Approximate values from a learned model for possibly hypothetical materials.

the CuZn(110)/Ti-terminated Ti$_2$SnC(0001) (211 MAX type) interface was studied in ML-r²SCAN+rVV10 (remark: this method failed a lab check), where its work of separation equals 4.01 J/m².
Within ML-HSE06 hybrid DFT, tetragonal TmTlO$_4$ (I4$_1$22) is found to have an electronic part of the relative permittivity (ε$_{el}$) of 4.72.
Within ML-r²SCAN+rVV10, triclinic K$_4$Bi$_2$S$_5$ (010) (P$\bar{1}$) is found to have a γ$_{surf}$ of 0.30 J/m².
Within ML-r2SCAN meta-GGA, orthorhombic Sc$_4$Zn$_6$CoPt$_2$ (Fmm2) is found to have a ΔH$_f$ of -0.58 eV atom⁻¹.
Within ML-HSE06 with spin-orbit coupling where it matters, over all directions, monoclinic Ca$_7$CdP$_{16}$O$_{32}$ (Cm) (carriers: electrons) is found to have an electron band mass of 3.2 m_e.
Within ML-r²SCAN+rVV10, the 1L WSSe (S side down)/Ru(10$\bar{1}$1) interface is found to have an unrelaxed W$_{sep}$ of 1.58 J/m².
Within ML-r2SCAN meta-GGA, Zn$_{0.33}$In$_{0.26}$Sn$_{0.26}$Ti$_{0.15}$O$_{1.54}$ glass (remark: a learned potential made the glass) is found to have a static dielectric constant ε$_0$ of 16.7.
hexagonal Mn$_3$Fe$_2$Si$_3$ (P6$_3$/mcm) was studied in ML-r2SCAN meta-GGA (remark: without LO-TO splitting), where its highest phonon wavenumber at q = 0 (without LO–TO splitting) equals 447 1/cm.
Ga$_8$Te$_{92}$ glass was studied in ML-r²SCAN+rVV10 (remark: a learned potential made the glass), where its density equals 5.65 g/cm^3.
Al$_{0.37}$Si$_{0.37}$K$_{0.26}$O$_{1.425}$ glass was studied in ML-r²SCAN+rVV10 (remark: a learned potential made the glass), where its density equals 2.35 g/cm^3.
Pd on Ti's site in Ba2HfTiO6 (P4mm) (in the growth that favours it most) was studied in ML-r²SCAN with HSE06 band edges (remark: further charges may be stable), where its energy of defect formation with the Fermi level at the gap centre equals 0.74 eV.
Within ML-r2SCAN meta-GGA, the (110) surface of Cu (P4132) is found to have a γ$_{surf}$ of 1.70 J/m².
Y5Ge3 on AlN(000-1) was studied in ML-r2SCAN meta-GGA, where its specific interfacial energy equals 1.57 J/m².
Within ML-RPBE, orthorhombic SrGd$_2$BeO$_5$ (110) (Pna2$_1$) is found to have an adsorption energy of atomic hydrogen at the GGA-RPBE level of 0.38 eV.
Within ML-r²SCAN+rVV10 with HSE06 band edges, the Co(0001)/MgGa$_2$O$_4$(001) (spinel type) interface is found to have an n-SBH of 1.63 eV.
Within ML-r2SCAN meta-GGA, tetragonal Ho$_5$Zr$_2$Al$_3$Ga$_4$ (211) (I4$_1$/acd) is found to have a γ$_{surf}$ of 1.48 J/m².
trigonal TaHf$_3$C$_2$Se$_2$ (P3m1) was studied in ML-r2SCAN meta-GGA, where its ΔH$_f$ equals -1.16 eV atom⁻¹.
Within ML-r²SCAN+rVV10, the 1L ZrSe$_2$/CuZn(110) interface is found to have an unrelaxed W$_{sep}$ of 0.69 J/m².
Within ML-HSE06 + SOC, AlAs/In0.25Ga0.75P on InAs0.5625P0.4375(110) (remark: this method failed a lab check) is found to have a valence band offset of AlAs with respect to In$_{0.25}$Ga$_{0.75}$P of -0.23 eV.
CsNaSnSi5As6 (P21/m) was studied in ML-r²SCANh, where its predicted bandgap equals 1.99 eV.
Within ML-r²SCAN+rVV10 with HSE06 band edges, Pm-3m CoGa(110) on R-3m RbHoS2(10-14) (remark: this method failed a lab check; 4f levels left out) is found to have an n-SBH of 0.99 eV.
Within ML-r²SCAN, without spin-orbit coupling, over all directions, rhombohedral Sc$_2$(ZrN$_2$)$_3$ (R$\bar{3}$c) is found to have an electron band mass of 0.74 m_e.
Within ML-r2SCAN meta-GGA, the neutral Ca vacancy in triclinic CaZnGaSbO$_6$ (P1) (Ca-rich limit) is found to have a formation energy E$_f$ of 10.42 eV.
tetragonal HgTl$_2$Sb (P4/mmm) was studied in ML-r²SCAN+rVV10, where its bulk modulus B equals 40.5 GPa.
Cu3Au(111) on NbC(001) (rock salt structure) was studied in ML-r²SCAN+rVV10 (remark: this method failed a lab check), where its work of separation equals 2.16 J/m².
Within ML-r2SCAN meta-GGA, the neutral Hf vacancy in tetragonal Hf$_2$CoSn$_2$ (P$\bar{4}$m2) (Hf-rich limit) is found to have a formation energy E$_f$ of 1.73 eV.
amorphous Ti64Si25Hf11 oxide was studied in ML-r²SCAN+rVV10 (remark: a learned potential made the glass), where its E equals 103 GPa.
Within ML-r²SCAN+rVV10, Ca3RuBr3 (P21/m) is found to have a shear modulus G of 14.6 GPa.
Within ML-r2SCAN meta-GGA, tetragonal V$_8$Pd$_3$In (106) (P4/mmm) is found to have a γ$_{surf}$ of 2.03 J/m².
tetragonal ZrSiO$_4$ (001) (I4$_1$/a) was studied in ML-r2SCAN meta-GGA, where its ionisation energy equals 7.82 eV.
Within ML-HSE06 on a learned potential's paths, La vacancy (V$_\text{La}$) diffusion in triclinic La$_2$SeS$_2$ (P$\bar{1}$) (ion charge: 3, path: the easiest) is found to have a migration energy barrier of 1.46 eV.
monolayer BiOBr on HfSiS was studied in ML-r²SCAN+rVV10, where its unrelaxed W$_{sep}$ equals 0.23 J/m².